ML-HSE06+SOC predicts that the junction between Ga0.8125In0.1875As and Al0.5In0.5P on In0.25Al0.75As(001) (remark: this method failed a lab check) has a conduction band discontinuity ΔEc (positive if higher in In0.5Al0.5P) of 0.43 eV.
ML-DFT (r2SCAN) predicts that Nb and Lu on each other's sites in LuNb2O6 (P21/c) (charge: 0) has a formation energy of a pair of neighbouring anti-site defects of 0.47 eV.
ML-DFT (r2SCAN) predicts that the (111) surface of Nb5RuN3 (P4/mmm) has an E_surf of 2.17 J/m².
ML-DFT (r2SCAN) gives a Ta3Ca/a-ZrO2 stack (remark: a learned potential made the glass) an unrelaxed work of separation of 2.96 J/m².
ML-r2SCAN+U gives NiLa2O3Cl2 (Cccm, #66) a formation enthalpy of -2.91 eV/atom.
ML-r2SCAN on a learned potential's paths predicts that diffusion of interstitial cerium in sodium lanthanum cerium sulfide Na4LaCe3S8 (R-3m, #166) (ion charge: 1, path: the easiest) has a migration energy of 1.68 eV.
ML-r2SCAN+rVV10 predicts that BaTlBrF2 (P21/m, #11) has a hole effective mass of 2.53 mₑ.
ML-r2SCAN+rVV10 with HSE06 band edges gives CuZn (110)/MgF2 (100) (rutile structure) an n-type barrier height of 2.70 eV.